Estimates for ideal, clean interfaces

compound & theory & remark & result \\
\hline
Fm-3m Cs2PbCl6(110) on Pm-3m BaZrO3(110) & estimated r²SCAN+rVV10 & - & separation work 0.84 J m⁻² \\
Fm-3m LuS(100) on Im-3m Mo(100) & estimated r²SCAN+rVV10 & - & separation work 2.45 J m⁻² \\
fcc Ag(111) grown on cubic SrHg(111) & estimated r²SCAN+rVV10 & - & separation work 1.6 J m⁻² \\
P21/m Nb2Se3(10-1) on C2/m Pt3Si(10-1) & estimated r²SCAN+rVV10 & - & separation work 0.99 J m⁻² \\
rhombohedral MoB2(01-12) grown on tetragonal CuAlS2(101) & estimated r²SCAN+rVV10 & this method failed a lab check: work of separation & separation work 1.55 J m⁻² \\
Pnma Pt2Ge3(100) on Im-3m Ta(100) & estimated r²SCAN+rVV10 & - & separation work 4.42 J m⁻² \\
tetragonal WSi2(001) grown on fcc Al(111) & estimated r²SCAN+rVV10 & - & separation work 2.43 J m⁻² \\
P21/m NbSe3(001) on I4/mcm BaTe2(112) & estimated r²SCAN+rVV10 & this method failed a lab check: work of separation & separation work 0.57 J m⁻² \\
Fm-3m NiSi2(110) on Pm-3m RuAl(110) & estimated r²SCAN+rVV10 & - & separation work 3.9 J m⁻² \\
Pm-3m YPd3(111) on Fd-3m MgCu2(110) & estimated r²SCAN+rVV10 & - & separation work 2.83 J m⁻² \\
N-terminated Ta2N(11−21)/Co(0001) interface & estimated r²SCAN+rVV10 & this method has passed no lab check, and failed one on pairs that react & ideal work of separation (W_sep) 3.13 J m⁻² \\
baddeleyite-structured HfO2(001)/Ti(0001) interface & estimated r²SCAN+rVV10 & this method failed a lab check: a work of adhesion's change between two substrates & ideal work of separation (W_sep) 3.02 J m⁻² \\
hexagonal Tc(0001) grown on orthorhombic Pd3B(001) & estimated r²SCAN+rVV10 & - & separation work 3.95 J m⁻² \\
rock-salt TbAs(100) grown on hexagonal MoN(10-10) & estimated r²SCAN+rVV10 & - & separation work 2.14 J m⁻² \\
Ti-terminated TiB2(0001)/In(101) interface & estimated r²SCAN+rVV10 & this method has passed no lab check, and failed one on pairs that react & ideal work of separation (W_sep) 3.38 J m⁻² \\
hexagonal Cd(10-11) grown on fcc Pt(100) & estimated r²SCAN+rVV10 & - & separation work 3.74 J m⁻² \\
P4/mbm Mo3B2(110) on P63/mmc Pm(0001) & estimated r²SCAN+rVV10 & - & separation work 3.69 J m⁻² \\
Pm-3m HoMg(110) on Pm-3m TiTc(100) & estimated r²SCAN+rVV10 & - & separation work 3.59 J m⁻² \\
L21 Co2MnAl(100) grown on orthorhombic ZrPtGe(001) & estimated r²SCAN+rVV10 & - & separation work 3.82 J m⁻² \\
I4/mcm W5Si3(100) on Pnnm CaBr2(010) & estimated r²SCAN+rVV10 & this method failed a lab check: work of separation & separation work 0.72 J m⁻² \\
orthorhombic Cu3Ge(001) grown on β-Mo2N(100) & estimated r²SCAN+rVV10 & - & separation work 2.8 J m⁻² \\
CaO(001)/Sr(001) interface & estimated r²SCAN+rVV10 & this method failed a lab check: a work of adhesion's change between two substrates & ideal work of separation (W_sep) 0.35 J m⁻² \\
B2 TiTc(100) grown on tetragonal BiOBr(001) & estimated r²SCAN+rVV10 & this method failed a lab check: work of separation & separation work 0.69 J m⁻² \\
cubic Nb3Al2C(100) grown on tetragonal BaS3(100) & estimated r²SCAN+rVV10 & this method failed a lab check: work of separation & separation work 2.6 J m⁻² \\
Pm-3m ThTe(110) on Pmc21 ScAlN2(110) [wurtzite (10-10)] & estimated r²SCAN+rVV10 & this method failed a lab check: work of separation & separation work 1.61 J m⁻² \\
cubic HoTl(111) grown on orthorhombic Ag2SeO4(001) & estimated r²SCAN+rVV10 & this method failed a lab check: work of separation & separation work 3.59 J m⁻² \\
P6/mmm SrPd5(0001) on Pnma YScO3(110) & estimated r²SCAN+rVV10 & this method failed a lab check: work of separation & separation work 1.56 J m⁻² \\
P63mc Ru7B3(11-20) on Pm-3m LaSn3(110) & estimated r²SCAN+rVV10 & - & separation work 3.17 J m⁻² \\
P6/mmm AlB2(0001) on P6222 NbGe2(0001) & estimated r²SCAN+rVV10 & - & separation work 3.2 J m⁻² \\
trigonal Ag2F(10-10) grown on anti-ThCr2Si2-type Gd2BiO2(001) & estimated r²SCAN+rVV10 & - & separation work 3.23 J m⁻² \\
C15 YPt2(110) grown on cubic YIr2(100) & estimated r²SCAN+rVV10 & - & separation work 3.32 J m⁻² \\
tetragonal Sr2TiO4(001) grown on tetragonal PbTiO3(210) & estimated r²SCAN+rVV10 & - & separation work 1.62 J m⁻² \\